platinum containing dissolved strontium at 900 kelvin / ML-r2SCAN meta-GGA / free energy of segregation to grain boundaries -1.44 eV
Fr10Te2Pd6S9 (P-1) / ML-r²SCAN+rVV10 / mean electron effective mass 2.27 electron masses